These calculated values have been blurred a little, so none is exact

diamond-cubic Ge (space group Fd-3m), P on Ge's site next to interstitial F by approximate HSE06 => Eb for neutral pair from neutral constituents (energy released on pairing) 1.3 eV
monoclinic HfO2, calcium–scandium complex (Ca_Hf–Sc_Hf) by approximate HSE06 (remark: the host may rearrange around Ca_Hf–Sc_Hf(0); the host may rearrange around Ca_Hf(0)) => Eb for neutral pair from neutral constituents (energy released on pairing) 1 eV
Si-I, gold–carbon complex (Au_Si–C_i) by approximate HSE06 (remark: Au_Si–C_i(+1) can rearrange into a lower defect; Au_Si–C_i can rearrange into a lower defect) => Eb for (Au_Si–C_i)⁺¹ from Au_Si⁰ + C_i⁺¹ (energy released on pairing) 1.18 eV
zinc-blende GaAs (space group #216), beryllium–indium complex (Be_Ga–In_Ga) by approximate HSE06 => Eb for EF at the VBM (energy released on pairing) -0.22 eV
alpha-quartz SiO2 (space group P3221), C on Si's site next to interstitial F by approximate HSE06 (remark: C_Si–F_i(+1) can rearrange into a lower defect; C_Si–F_i can rearrange into a lower defect; F_i(+1) can rearrange into a lower defect; F_i can rearrange into a lower defect) => Eb for (C_Si–F_i)⁺¹ from C_Si⁰ + F_i⁺¹ (energy released on pairing) 1.98 eV
monoclinic ZrO2 (space group P21/c), F on O's site next to interstitial F by approximate HSE06 (remark: F_O–F_i can rearrange into a lower defect; the host may rearrange around F_i(0); F_i can rearrange into a lower defect) => Eb for neutral pair from neutral constituents (energy released on pairing) 3.97 eV